At the ML-r2SCAN+U level, MgTaV2O6 (P1) shows an electronic permittivity of 5.99.